Machine-learning estimates:

At the ML-r2SCAN+rVV10 with HSE06 band edges level, ScTaO4(010) (P2/c)/GeO2(01-11) (P3121), coincidence cell 2 shows a valence band offset E_v(ScTaO4) − E_v(GeO2) of 0.40 eV. According to ML-r2SCAN+rVV10 with HSE06 band edges, CdCl2(0001) (R-3m)/CdBr2(0001) (P63mc) [4H polytype] has a valence band offset E_v(CdCl2) − E_v(CdBr2) of -0.91 eV. According to ML-r2SCAN+rVV10 with HSE06 band edges, Pbam PbZrO3(001) on Fd-3m La2Hf2O7(110) has a valence band offset E_v(PbZrO3) − E_v(La2Hf2O7) of 1.01 eV. At the ML-r2SCAN+rVV10 with HSE06 band edges level, PbZrO3(100) (Pbam)/RuSi(110) (P213) shows a valence band offset E_v(PbZrO3) − E_v(RuSi) of -1.25 eV. At the ML-r2SCAN+rVV10 with HSE06 band edges level, SrBi2Ta2O9(100) (Cmc21)/CdSe(110) (F-43m) shows a valence band offset E_v(SrBi2Ta2O9) − E_v(CdSe) of -1.90 eV. According to ML-r2SCAN+rVV10 with HSE06 band edges, Mg2Si(111) (Fm-3m)/Li3Sb(110) (Fm-3m) has a valence band offset E_v(Mg2Si) − E_v(Li3Sb) of 0.00 eV. According to ML-r2SCAN+rVV10 with HSE06 band edges, Pa-3 MgTe2(110) on P-62m CaP(10-10) has a valence band offset E_v(MgTe2) − E_v(CaP) of -0.70 eV. According to ML-r2SCAN+rVV10 with HSE06 band edges, Ba4Ta2O9(0001) (P63/m)/Ba2TiSi2O8(110) (P4bm) has a valence band offset E_v(Ba4Ta2O9) − E_v(Ba2TiSi2O8) of 0.93 eV. According to ML-r2SCAN+rVV10 with HSE06 band edges, Bi2Te3(0001) (R-3m)/SrZrO3(110) (Pm-3m) has a valence band offset E_v(Bi2Te3) − E_v(SrZrO3) of 1.59 eV. According to ML-r2SCAN+rVV10 with HSE06 band edges, Al4CO4(110) (Cmc21)/ZrS2(100) (P42/mnm) has a valence band offset E_v(Al4CO4) − E_v(ZrS2) of -0.77 eV. At the ML-r2SCAN+rVV10 with HSE06 band edges level, Cs2HgO2(110) (I4/mmm)/BaGeO3(001) (P212121) shows a valence band offset E_v(Cs2HgO2) − E_v(BaGeO3) of 1.59 eV. According to ML-r2SCAN+rVV10 with HSE06 band edges, Mg2Si(110) (Fm-3m)/ScNiBi(110) (F-43m) has a valence band offset E_v(Mg2Si) − E_v(ScNiBi) of -0.59 eV. According to ML-r2SCAN+rVV10 with HSE06 band edges, BaZrO3(110) (Pm-3m)/BiScO3(010) (Cc) has a valence band offset E_v(BaZrO3) − E_v(BiScO3) of -0.41 eV. According to ML-r2SCAN+rVV10 with HSE06 band edges, Sr3Sn2O7(100) (Cmcm)/BaSnO3(110) (Pm-3m) has a valence band offset E_v(Sr3Sn2O7) − E_v(BaSnO3) of 0.95 eV. According to ML-r2SCAN+rVV10 with HSE06 band edges, NaHoS2(10-14) (R-3m)/CuGaS2(101) (I-42d) (remark: 4f levels left out) has a valence band offset E_v(NaHoS2) − E_v(CuGaS2) of -0.93 eV. According to ML-r2SCAN+rVV10 with HSE06 band edges, InSe(0001) (R3m)/GaBO3(10-14) (R-3c) has a valence band offset E_v(InSe) − E_v(GaBO3) of 3.55 eV. At the ML-r2SCAN+rVV10 with HSE06 band edges level, SiGe(110) (F-43m)/SrS2(001) (I4/mcm) shows a valence band offset E_v(SiGe) − E_v(SrS2) of 0.55 eV. According to ML-r2SCAN+rVV10 with HSE06 band edges, R-3m BaNiF6(10-10) on P-4m2 AlInAs2(100) [zincblende (110)] has a valence band offset E_v(BaNiF6) − E_v(AlInAs2) of -3.54 eV. According to ML-r2SCAN+rVV10 with HSE06 band edges, LaOF(100) (P4/nmm)/ZnTe(111)B (F-43m), coincidence cell 2 has a valence band offset E_v(LaOF) − E_v(ZnTe) of -2.51 eV. According to ML-r2SCAN+rVV10 with HSE06 band edges, RbSmO2(0001) (R-3m)/Ba2PdF6(100) (Cmce) (remark: 4f levels left out) has a valence band offset E_v(RbSmO2) − E_v(Ba2PdF6) of 2.55 eV. At the ML-r2SCAN+rVV10 with HSE06 band edges level, PbSe(100) (Fm-3m)/CaSb2O6(11-20) (P-31m) shows a valence band offset E_v(PbSe) − E_v(CaSb2O6) of 3.54 eV. At the ML-r2SCAN+rVV10 with HSE06 band edges level, Y2Ge2O7(100) (P43212)/V2O5(001) (P21/m) shows a valence band offset E_v(Y2Ge2O7) − E_v(V2O5) of 0.70 eV. At the ML-r2SCAN+rVV10 with HSE06 band edges level, P63mc InN(10-10) on I-42d CuGaS2(101) shows a valence band offset E_v(InN) − E_v(CuGaS2) of -0.40 eV. According to ML-r2SCAN+rVV10 with HSE06 band edges, CuScO2(10-10) (P63/mmc)/ZnS(0001)B (P63mc) [4H polytype], coincidence cell 3 has a valence band offset E_v(CuScO2) − E_v(ZnS) of 0.52 eV.